Rough figures, taken from calculations and perturbed at random

We ran approximate HSE on a defect pair of a C dopant on an O site and a Ge dopant on an Al site in α-Al2O3 (remark: C_O–Ge_Al(+4) may not be converged; the host may rearrange around C_O–Ge_Al(+4)) and found that its binding energy (positive if they attract) (C_O(+3) + Ge_Al(+1) → C_O–Ge_Al(+4)) is -1.02 eV.

When a vacancy of As next to a vacancy of Ga in zinc-blende GaAs [F-43m] is calculated with approximate HSE (remark: v_As can rearrange into a lower defect; v_Ga can rearrange into a lower defect), the binding energy (positive if they attract) (v_As(+1) + v_Ga(0) → v_As–v_Ga(+1)) is 2.13 eV.

We ran approximate HSE on a defect pair of a Li dopant on a Zn site and interstitial F in monoclinic InGaZnO4 [No. 10] (atomically ordered alloy) (remark: Li_Zn–F_i(+2) can rearrange into a lower defect; Li_Zn–F_i can rearrange into a lower defect; F_i can rearrange into a lower defect) and found that its binding energy (positive if they attract) (Fermi level at the valence band's top) is 0.46 eV.

When Al on B's site next to a vacancy of N in h-BN [P63/mmc] is calculated with approximate HSE, the binding energy (positive if they attract) (Al_B(0) + v_N(+1) → Al_B–v_N(+1)) is 2.87 eV.

We ran approximate HSE on a defect pair of a B dopant on a C site and a P dopant on a C site in 4H-SiC and found that its binding energy (positive if they attract) (B_C(0) + P_C(+1) → B_C–P_C(+1)) is -0.09 eV.

We ran approximate HSE on a defect pair of a La dopant on a Zr site and a Nb dopant on a Zr site in monoclinic ZrO2 and found that its binding energy (positive if they attract) (La_Zr(0) + Nb_Zr(+1) → La_Zr–Nb_Zr(+1)) is 0.05 eV.

When a defect pair of interstitial F and interstitial F in alpha-quartz SiO2 is calculated with approximate HSE (remark: the host may rearrange around F_i–F_i(0); F_i can rearrange into a lower defect), the binding energy (positive if they attract) (F_i(0) + F_i(0) → F_i–F_i(0)) is 2.24 eV.

We ran approximate HSE on a defect pair of an As dopant on a N site and a C dopant on a Ga site in GaN (remark: As_N–C_Ga(+1) can rearrange into a lower defect; As_N–C_Ga can rearrange into a lower defect) and found that its binding energy (positive if they attract) (between neutral defects) is 1.35 eV.

When a defect pair of a P dopant on a Ge site and a Sb dopant on a Si site in zinc-blende SiGe [No. 216] (atomically ordered alloy) is calculated with approximate HSE, the binding energy (positive if they attract) (Fermi level at the conduction band's bottom) is 0.35 eV.

When a defect pair of a Ga dopant on an Al site and a Ti dopant on an Al site in AlN is calculated with approximate HSE, the binding energy (positive if they attract) (Ga_Al(0) + Ti_Al(-1) → Ga_Al–Ti_Al(-1)) is -0.27 eV.

We ran approximate HSE on In on Si's site next to interstitial H in diamond cubic Si [Fd-3m] and found that its binding energy (positive if they attract) (Fermi level at mid-gap) is 0.36 eV.

When As on Ge's site next to P on Ge's site in diamond-cubic Ge [Fd-3m] is calculated with approximate HSE, the binding energy (positive if they attract) (As_Ge(+1) + P_Ge(+1) + e⁻ → As_Ge–P_Ge(+1)) is -0.45 eV.

We ran approximate HSE on a defect pair of a F dopant on an O site and a Sc dopant on a Hf site in baddeleyite-type HfO2 and found that its binding energy (positive if they attract) (F_O(0) + Sc_Hf(-1) → F_O–Sc_Hf(-1)) is 0.29 eV.

When Na on Sn's site next to a vacancy of Sn in alpha-SnO [P4/nmm] is calculated with approximate HSE, the binding energy (positive if they attract) (Na_Sn(-1) + v_Sn(-2) → Na_Sn–v_Sn(-3)) is -0.05 eV.

We ran approximate HSE on a defect pair of a Be dopant on a Ga site and interstitial Li in β-Ga2O3 and found that its binding energy (positive if they attract) (Be_Ga(0) + Li_i(+1) → Be_Ga–Li_i(+1)) is 0.74 eV.

When Si on Hf's site next to Sr on Hf's site in HfZrO4 [Pc] (an ordered alloy) is calculated with approximate HSE (remark: the host may rearrange around Si_Hf–Sr_Hf(0)), the binding energy (positive if they attract) (between neutral defects) is 2.02 eV.